Estimates, from a fitted model

Columns: ML-estimated band gap [eV]; ML-estimated static dielectric constant ε(0); ML-estimated bulk modulus [GPa]; ML-estimated Debye temperature θ_D [kelvin]; ML-estimated formation enthalpy [eV/atom]
CsRb8B21O36 | 6.47 5.1 36.9 366 -2.64
Eu3Se5Pd2 | 0.98 14.8 54 196 -1.52
TmCeTe3 | 0.65 20.7 52 184 -1.61
Mg2.92B2Zn0.08O6 | 7.16 7.4 135 758 -2.99
MgTeO4 | 3.92 10.1 154 574 -1.88
Ba0.97Sr0.03PrCuS3 | 2.20 14.1 55 268 -1.93
SrLi2GeS3.92Se0.08 | 3.61 10.3 43.7 323 -1.44
Yb2Ti3H2O10 | 3.73 28.4 151 511 -3.11
Ca3SrTa1.6Ru0.4O9 | 2.24 22.7 134 456 -3.14
Li6Cu(TeO5)2 | 2.81 9.9 91 509 -1.83
Bi2YFO4 (P4/mmm) | 2.65 28.0 90 316 -2.38
GaN2SeS2Cl5 | 2.99 5.3 10.4 156 -0.35
AlP0.78Sb0.22 | 1.86 10.6 82 439 -0.65
TbBrO | 5.28 12.8 47.8 239 -3.27
Ag2GeP2 | 0.88 18.0 77 241 -0.06
MoCa3N4 | 2.66 12.8 82 427 -1.12
KCl0.85I0.15 | 7.28 4.87 16.7 201 -2.17
HfMgO3 | 6.42 16.1 172 529 -3.55
H10C4.15Si0.85N4O4 (P21/c) | 5.51 3.69 13.1 338 -0.64
GeS0.7Se0.3 | 1.45 20.7 38.4 251 -0.34
In0.35Ga0.65N | 2.16 10.8 166 516 -0.47
SnLiAsSe5 | 1.45 16.0 22.8 186 -0.46
HgCs2Ge3S8 | 2.92 9.3 20.4 177 -0.75
Cs2Ba9Pr2Mo6S25 | 1.07 17.4 41.7 230 -1.65